Crystal & Space group & Theory & Refractive-index anisotropy at 589 nm \\
\hline
C$_{28}$H$_{24}$N$_6$ & P$\bar{1}$, no. 2 & ML-r2SCAN+rVV10 shifted to the HSE06 gap & 0.5 \\
CsNaGe$_2$ & P2$_1$/c, no. 14 & ML-r2SCAN shifted to the HSE06 gap & 0.4 \\
K$_3$ScU$_2$O$_9$ & P$\bar{3}$m1, no. 164 & ML-r2SCAN shifted to the HSE06 gap & 0.004 \\
Sr$_2$ZnSeO$_6$ & R$\bar{3}$, no. 148 & ML-r2SCAN shifted to the HSE06 gap & 0.009 \\
Cs$_2$MnCl$_2$Br$_4$ & I4/mmm, no. 139 & ML-r2SCAN+U+rVV10 shifted to the HSE06 gap & 0.4 \\
Cs$_3$Lu$_2$I$_9$ & P6$_3$/mmc, no. 194 & ML-r2SCAN+rVV10 shifted to the HSE06 gap & 0.014 \\
Rb$_6$I$_2$Cl$_3$F & C2/m, no. 12 & ML-r2SCAN+rVV10 shifted to the HSE06 gap & 0.009 \\
NaLaSe$_2$ & R$\bar{3}$m, no. 166 & ML-r2SCAN shifted to the HSE06 gap & 0.16 \\
Na$_2$MnRuO$_6$ & C2, no. 5 & ML-r2SCAN+U shifted to the HSE06 gap & 1.0 \\
RbKSnO$_3$ & C2/c, no. 15 & ML-r2SCAN shifted to the HSE06 gap & 0.06 \\
Hg16H24F2N2O4 & P-1 & ML-r2SCAN+rVV10 shifted to the HSE06 gap & 0.8 \\
SrW$_2$O$_6$(TeO$_3$) & Pnma, no. 62 & ML-r2SCAN shifted to the HSE06 gap & 0.11 \\
SmCrS$_3$ & Pnma, no. 62 & ML-r2SCAN shifted to the HSE06 gap & 0.3 \\
C$_6$H$_{14}$Br$_2$BiSrO$_5$ & P$\bar{1}$, no. 2 & ML-r2SCAN+rVV10 shifted to the HSE06 gap & 0.08 \\
Li$_3$ScMo$_2$N$_6$ & C2/m, no. 12 & ML-r2SCAN+U shifted to the HSE06 gap & 1.0 \\
LiAgSr$_2$Br$_6$ & R3, no. 146 & ML-r2SCAN+rVV10 shifted to the HSE06 gap & 0.012 \\
Cs$_2$KZrOF$_5$ & I4mm, no. 107 & ML-r2SCAN shifted to the HSE06 gap & 0.08 \\
YCrPaO$_6$ & P312, no. 149 & ML-r2SCAN shifted to the HSE06 gap & 0.3 \\
RbAgSrS$_2$ & Ibam, no. 72 & ML-r2SCAN+rVV10 shifted to the HSE06 gap & 0.07 \\
LiMnSi$_2$O$_6$ & C2/c, no. 15 & ML-r2SCAN+U shifted to the HSE06 gap & 0.13 \\
ZrTi$_2$O$_6$ & C2/m, no. 12 & ML-r2SCAN shifted to the HSE06 gap & 0.13 \\
Ba$_2$NbN$_3$ & Cmc2$_1$, no. 36 & ML-r2SCAN shifted to the HSE06 gap & 0.09 \\
Li4Bi2WO10 & P1 & ML-r2SCAN+U shifted to the HSE06 gap & 0.13 \\
C$_2$H$_6$KO$_6$P & P2$_1$/c, no. 14 & ML-r2SCAN+rVV10 shifted to the HSE06 gap & 0.07 \\
K3Rb11H6I14Br6 & R3m & ML-r2SCAN+rVV10 shifted to the HSE06 gap & 0.04 \\
RbLiMgPo$_2$ & I$\bar{4}$m2, no. 119 & ML-r2SCAN+rVV10 shifted to the HSE06 gap & 0.03 \\
Rb$_2$MgSiS$_4$ & Fddd, no. 70 & ML-r2SCAN+rVV10 shifted to the HSE06 gap & 0.06 \\
Ra$_2$InAlO$_5$ & Imma, no. 74 & ML-r2SCAN shifted to the HSE06 gap & 0.024 \\
C$_2$H$_7$O$_8$PSr & P2$_1$/c, no. 14 & ML-r2SCAN+rVV10 shifted to the HSE06 gap & 0.07 \\
C$_{14}$H$_{18}$N$_4$O$_2$Se$_2$Si & C2, no. 5 & ML-r2SCAN+rVV10 shifted to the HSE06 gap & 0.4 \\
PbS2 & I-42d & ML-r2SCAN shifted to the HSE06 gap + spin-orbit coupling & 0.3 \\
CsK3Mn2Bi2 & P-1 & ML-r2SCAN+rVV10 shifted to the HSE06 gap & 0.9 \\